Estimated by a model fitted to DFT

surrogate r²SCAN+rVV10 predicts that P63/mmc V2AlC(0001) on I4/mmm Dy2O2Te(103) (remark: this method failed a lab check: work of separation) has an ideal work of separation (W_sep) of 2.29 J/m^2.

surrogate r²SCAN+rVV10 gives Pm-3n Cr3Si(100) on F-43m DyNiSb(100) (remark: this method failed a lab check: work of separation) an ideal work of separation (W_sep) of 3.29 J/m^2.

surrogate r²SCAN+rVV10 predicts that PrB6 (111) grown on B6As (01-12) (remark: this method failed a lab check: work of separation) has an ideal work of separation (W_sep) of 2.31 J/m^2.

surrogate r²SCAN+rVV10 gives Cmcm YGe(001) on Pnma BaCO3(001) (remark: this method failed a lab check: work of separation) an ideal work of separation (W_sep) of 1.08 J/m^2.

surrogate r²SCAN+rVV10 gives ThSe2 (100) grown on RbCaF3 (110) an ideal work of separation (W_sep) of 0.93 J/m^2.

surrogate r²SCAN+rVV10 predicts that Cu (111) grown on ScNi2 (111) has an ideal work of separation (W_sep) of 3.94 J/m^2.

surrogate r²SCAN+rVV10 gives I4/mcm Pt3Ge(101) on Im-3m Fe(110) an ideal work of separation (W_sep) of 4.09 J/m^2.

surrogate r²SCAN+rVV10 gives R-3m RbLaSe2(0001) on Pmn21 Cu2HgSiSe4(010) an ideal work of separation (W_sep) of 0.24 J/m^2.

surrogate r²SCAN+rVV10 gives InPO4 (011) grown on SrTe (100) an ideal work of separation (W_sep) of 0.78 J/m^2.

surrogate r²SCAN+rVV10 gives Ar (110) grown on InP (110) an ideal work of separation (W_sep) of 0.14 J/m^2.

surrogate r²SCAN+rVV10 predicts that Hf2Si (001) grown on TaP (001) has an ideal work of separation (W_sep) of 5.21 J/m^2.

surrogate r²SCAN+rVV10 gives SrMg (110) grown on Ti2AlN (0001) an ideal work of separation (W_sep) of 2.26 J/m^2.

surrogate r²SCAN+rVV10 predicts that P212121 ZnO2H2(001) on F-43m BAs(110) has an ideal work of separation (W_sep) of 1.89 J/m^2.

surrogate r²SCAN+rVV10 predicts that CuScS2 (11-20) grown on tetragonal GeO2 (110) has an ideal work of separation (W_sep) of 1.26 J/m^2.

surrogate r²SCAN+rVV10 predicts that InGaAs2 (100) [zincblende (110)] grown on LaYO3 (001) has an ideal work of separation (W_sep) of 1.47 J/m^2.

surrogate r²SCAN+rVV10 gives OsSi (100) grown on Pb3O4 (100) an ideal work of separation (W_sep) of 2.32 J/m^2.

surrogate r²SCAN+rVV10 predicts that ZrSiS (001) grown on Bi2Se3 (0001) (remark: this method failed a lab check: work of separation) has an ideal work of separation (W_sep) of 0.3 J/m^2.

surrogate r²SCAN+rVV10 predicts that SrBiO3 (011) grown on Ba4Ta2O9 (0001) has an ideal work of separation (W_sep) of 1.15 J/m^2.

surrogate r²SCAN+rVV10 predicts that InP (110) grown on Ag2O3 (010) has an ideal work of separation (W_sep) of 4.03 J/m^2.

surrogate r²SCAN+rVV10 gives WC (10-10) grown on TbTe (100) an ideal work of separation (W_sep) of 2.04 J/m^2.

surrogate r²SCAN+rVV10 predicts that hexagonal Co (10-10) grown on ThRh3 (110) has an ideal work of separation (W_sep) of 4.44 J/m^2.

surrogate r²SCAN+rVV10 gives Cmcm CrB(010) on P42/mnm SnO2(110) (remark: this method failed a lab check: work of separation) an ideal work of separation (W_sep) of 2.48 J/m^2.

surrogate r²SCAN+rVV10 predicts that TaAs2 (20-1) grown on Ag (110) has an ideal work of separation (W_sep) of 1.71 J/m^2.

surrogate r²SCAN+rVV10 predicts that TiSe2 (0001) grown on CuAlSe2 (101) (remark: this method failed a lab check: work of separation) has an ideal work of separation (W_sep) of 0.27 J/m^2.

surrogate r²SCAN+rVV10 gives F-43m YPtSb(110) on R-3m KPrO2(0001) an ideal work of separation (W_sep) of 0.49 J/m^2.

surrogate r²SCAN+rVV10 gives SnO (001) grown on HfSe2 (0001) an ideal work of separation (W_sep) of 0.26 J/m^2.

surrogate r²SCAN+rVV10 gives YIr2 (110) grown on rhombohedral GeTe (11-20) (remark: this method failed a lab check: work of separation) an ideal work of separation (W_sep) of 2.74 J/m^2.

surrogate r²SCAN+rVV10 predicts that Ir2Si (010) grown on TiO2 (101) (I41/amd) (remark: this method failed a lab check: work of separation) has an ideal work of separation (W_sep) of 0.98 J/m^2.

surrogate r²SCAN+rVV10 predicts that Ca (100) grown on Ba2MgWO6 (100) (remark: this method failed a lab check: work of separation) has an ideal work of separation (W_sep) of 2.48 J/m^2.

surrogate r²SCAN+rVV10 predicts that Ir3Ge7 (110) grown on RuAl (110) has an ideal work of separation (W_sep) of 3.71 J/m^2.

surrogate r²SCAN+rVV10 predicts that Ti3O (10-10) grown on B6O (0001) (remark: this method failed a lab check: work of separation) has an ideal work of separation (W_sep) of 3.67 J/m^2.

surrogate r²SCAN+rVV10 gives YScO3 (100) grown on rhombohedral LaAlO3 (11-20) an ideal work of separation (W_sep) of 3.48 J/m^2.